Q: What does ML-r²SCAN+rVV10 give for a-In-Ga-Sn-O (cation ratio In:Ga:Sn = 36:34:30) (remark: a learned potential made the glass)?
A: The mass density is 6.33 g cm⁻³.

Q: What does ML-r2SCAN give for amorphous Ti–Fe–B alloy (89 at.% Ti, 5 at.% Fe and 6 at.% B) (remark: a learned potential made the glass)?
A: The mass density is 4.71 g cm⁻³.

Task: estimate the ML-r²SCAN+rVV10 result for a-Hf-Al-O-N (cation ratio Hf:Al = 62:38, N/(N+O) = 0.3) (remark: a learned potential made the glass).
Answer: mass density 7.82 g cm⁻³

Q: What does ML-r²SCAN+rVV10 give for amorphous indium boron gallium oxide (B/(In+B+Ga) = 0.41, Ga/(In+B+Ga) = 0.09) (remark: a learned potential made the glass)?
A: The mass density is 5.16 g cm⁻³.